Surrogate-model predictions

* alpha-Al2O3 (R-3c), K_i–La_Al pair: ML-estimated HSE06 (remark: shallow levels aren't counted) transition level below conduction band (+1/-1) 0.59 eV
* α-SnO (P4/nmm), P_O–Na_Sn pair: ML-predicted HSE06 binding energy (positive if they attract) (Fermi level at mid-gap) -0.03 eV